Estimates for ideal, clean interfaces

ML-predicted r²SCAN+rVV10 predicts that trigonal Ta2C(01-11) grown on tetragonal Sn(101) has a work per unit area to separate the interface into two free surfaces of 2.36 J/m^2.